Every entry in this file is a machine-learned estimate of what the listed functional would return, not a calculated or measured result. Some random noise has been added.

Turning to a complex of an As-for-Sn substitution and a H-for-O substitution in cassiterite (SnO$_{2}$), the estimated HSE06 binding energy (positive if they attract) (between neutral defects) amounts to about 0.99 eV.
Note that the estimated HSE06 binding energy Eb (neutral defects, positive means attraction) for the N_S–Hf_i complex in cubic ZnS is 3.9 eV.
For the silver-fluorine pair (Ag_i–F_i) in cuprite Cu2O, the binding energy (positive if they attract) (between neutral defects) at the estimated HSE06 level of theory is 2.07 eV.
Estimated HSE06 complex binding energy (energy released on pairing) for neutral pair from neutral constituents for Ti in an interstitial position adjacent to S in an interstitial position (Ti_i–S_i) in zinc telluride: 2.55 eV.
In this work, the binding energy (positive if they attract) (between neutral defects) for a pair made of N replacing Te and interstitial Zn in CdTe at the estimated HSE06 level is 2.5 eV.
Applied to a Bi-for-F substitution paired with an O-for-F substitution in fluorite calcium fluoride, estimated HSE06 gives the complex binding energy for neutral pair from neutral constituents (positive = bound) as about 1.98 eV.
Here the E_bind for neutral defects (energy released on pairing) for Br on N's site next to Cr on Al's site in wurtzite AlN (P63mc) is given by estimated HSE06 as 0.8 eV.
The binding energy (positive if they attract) (between neutral defects) for the Br(O)-H(O) complex in anatase TiO2 (I4_1/amd, no. 141), according to estimated HSE06, is about 1.83 eV.
